This document contains no calculations or measurements, only machine-learned estimates of what each named method would give. Some random noise has been added.

With the ML-predicted r2SCAN functional, the impurity-modified work of separation for the Ag(111)/Mo-ended Mo3Si(001) (A15 structure) interface after the addition of 0.70 ML of F (remark: not checked against measurements) works out to 0.5 J/m².
In ML-predicted r2SCAN+rVV10, the work of adhesion (energy per area to part the interface into relaxed surfaces, leaving the impurity where the energy is lower) associated with Cu(001) in contact with W5Si3(101) (W5Si3 structure) across an interface containing Mn at 3.9 atoms per nm² (remark: this method has passed no lab check, and failed one on pairs that react) is 3.73 J/m².
System: W(110) on orthorhombic perovskite-type CaZrO3(001) with B at a coverage of 1/2 ML between them (remark: this method failed a lab check: a work of adhesion's change between two substrates); functional: ML-predicted r2SCAN+rVV10; relaxed work of separation (impurity left on the energetically preferred surface): about 2.41 J/m².
When an interface holding 6.6e14 F atoms per square centimetre between Sr(111) and Ta-ended ε-Fe2N-type Ta2N(10-11) (remark: this method has passed no lab check, and failed one on pairs that react) is treated with ML-predicted r2SCAN+rVV10, the interfacial work of separation (both surfaces relaxed, impurity retained by the one that binds it more strongly) is about 2.0 J/m².
The ML-predicted r2SCAN data give the relaxed work of separation (impurity left on the energetically preferred surface) for the Nb(110)/B-ended CuAl2-type Ta2B(001) interface with B at an areal density of 10.5 nm^-2 (remark: not checked against measurements) as 4.61 J/m2.
The interfacial work of separation (both surfaces relaxed, impurity retained by the one that binds it more strongly) that ML-predicted r2SCAN assigns to the NiAl(110)-on-FeSi-type CoSi(001) interface carrying Cl at a dose of 8.7e14 cm^-2 (remark: not checked against measurements) is 0.16 J/m2.
Modelling an interface holding S at an areal density of 2.5 nm^-2 between Li(110) and B-ended TiB2(0001) (aluminium diboride structure) (remark: this method has passed no lab check, and failed one on pairs that react) with ML-predicted r2SCAN+rVV10, one finds that the relaxed adhesion energy (work per area to split the interface, minimized over which surface keeps the impurity) is 4.5 J/m².
In the case of Bi(0001) on Al-ended 211 MAX-type Nb2AlC(0001) with 1.0e15 atoms/cm² of H where the two meet (remark: not checked against measurements), the relaxed separation energy per unit area from ML-predicted r2SCAN is about 0.2 J/m².
What does ML-predicted r2SCAN+rVV10 give for the interfacial work of separation of the RuAl(110)/HfO2(111) (baddeleyite structure) boundary decorated with Mn at a dose of 2.1e14 cm^-2 (remark: this method failed a lab check: a work of adhesion's change between two substrates)? 1.5 J/m2.
